Estimated by a model fitted to DFT

We ran ML-estimated r²SCAN+rVV10 on Sc(0001) on NiSi(111) (MnP structure) (remark: this method has passed no lab check, and failed one on pairs that react) and found that its ideal work of separation is 4 J m-2.
When a film of cubic TaN(100) on orthorhombic NbB(010) is calculated with ML-estimated r²SCAN+rVV10, the ideal work of separation is 3.3 J m-2.
We ran ML-estimated r²SCAN+rVV10 on the rutile-structured GeO2(110)/Ba(110) interface (remark: this method failed a lab check: a work of adhesion's change between two substrates) and found that its ideal work of separation is 2.1 J m-2.
When C2/m Ni3Sn4(20-1) on C2 Ni5Ge3(100) is calculated with ML-estimated r²SCAN+rVV10, the ideal work of separation is 2.8 J m-2.
We ran ML-estimated r²SCAN+rVV10 on the Mo-terminated Mo3Si(001)/CuZn(110) interface (remark: this method has passed no lab check, and failed one on pairs that react) and found that its ideal work of separation is 3.1 J m-2.
We ran ML-estimated r²SCAN+rVV10 on a film of Pu2C3-type Y2C3(100) on trigonal Co2AlSi2(01-11) and found that its ideal work of separation is 2.3 J m-2.
We ran ML-estimated r²SCAN+rVV10 on Im-3m Li(100) on P-1 HfZrO4(101) [baddeleyite (-101)] (remark: this method failed a lab check: work of separation) and found that its ideal work of separation is 1.6 J m-2.
When a film of B2 PrMg(111) on fcc Al(111) is calculated with ML-estimated r²SCAN+rVV10, the ideal work of separation is 2.2 J m-2.
We ran ML-estimated r²SCAN+rVV10 on a film of cubic LaPt2(111) on hexagonal perovskite Ba5Ta4O15(0001) (remark: this method failed a lab check: work of separation) and found that its ideal work of separation is 2 J m-2.
When Pm-3m HfRu(100) on Pm-3m YPt3(100) is calculated with ML-estimated r²SCAN+rVV10, the ideal work of separation is 6 J m-2.
When a film of fcc Cu(111) on bcc Na(100) is calculated with ML-estimated r²SCAN+rVV10, the ideal work of separation is 1.2 J m-2.
When Pm-3m YAg(110) on P63/mmc Nd(0001) is calculated with ML-estimated r²SCAN+rVV10, the ideal work of separation is 1.8 J m-2.
We ran ML-estimated r²SCAN+rVV10 on a film of cubic Fe(111) on cubic MgPd(110) and found that its ideal work of separation is 2.5 J m-2.
When a film of tetragonal W5Si3(100) on rock-salt KI(100) is calculated with ML-estimated r²SCAN+rVV10 (remark: this method failed a lab check: work of separation), the ideal work of separation is 0.6 J m-2.
We ran ML-estimated r²SCAN+rVV10 on a film of fcc Ag(110) on orthorhombic ZrPtGe(001) and found that its ideal work of separation is 2.3 J m-2.
We ran ML-estimated r²SCAN+rVV10 on Fd-3m Bi2Ru2O7(110) on Pm-3m FeCo(110) and found that its ideal work of separation is 2.7 J m-2.